ML estimates for materials that may not exist (not calculations).

## ZrNi5Ge2 (space group Immm)
ML-DFT-r2SCAN results
resistivity times mean free path: 16.1 ×10⁻¹⁶ Ω m²